These calculated values have been blurred a little, so none is exact.

The table lists the approximate HSE06 hybrid DFT E_mig for 3D diffusion for B migration by the vacancy mechanism in SiC (F-43m, 3C, on Si's site, paired with a vacancy of Si, charge 0, unpaired electrons: 1) as 7.84 eV.
When the vacancy–C complex (Va_N–C_B) in zinc-blende boron nitride (remark: C_B–v_N(-2) can rearrange into a lower defect; the host may rearrange around C_B–v_N(-2); C_B–v_N can rearrange into a lower defect; v_N can rearrange into a lower defect) is treated with approximate HSE06 hybrid DFT, the pairing energy (C_B⁻¹ + Va_N⁻¹ -> (C_B-Va_N)⁻², > 0 is attractive) is 4.21 eV.
The energy of the lowest-lying structure found with net charge -2 and pair distance 3.57 Å, referenced to the closest pair that approximate r2SCAN meta-GGA assigns to the N–Be complex (N_O–Be_Ga) in monoclinic gallium oxide is about -0.48 eV.
Next is the Ta–N complex (Ta_W–N_Se) in 2H-tungsten diselenide (P6₃/mmc, hexagonal), where approximate HSE06 hybrid DFT puts the pairing energy (N_Se⁻¹ + Ta_W⁻¹ -> (N_Se-Ta_W)⁻², > 0 is attractive) at -0.30 eV.
For Pmc21 ScAlN2(010) [wurtzite (10-10)] on Fm-3m KI(100), the conduction band offset Ec(film) − Ec(substrate) expected from approximate r²SCAN+rVV10 with HSE06 band edges is about 1.4 eV.
According to approximate r²SCAN+rVV10 with HSE06 band edges, the conduction band offset Ec(top layer) − Ec(bottom layer) for monolayer MoₓW₁₋ₓSe₂ (x = 0.5) stacked on monolayer GaS equals about -0.32 eV.
Approximate HSE06 with spin–orbit coupling predicts the conduction band offset Ec(second layer) − Ec(first layer) for InP/In₀.₅Ga₀.₅As₀.₉₃₇₅P₀.₀₆₂₅, coherently strained to (001)-oriented InP to be -0.34 eV.
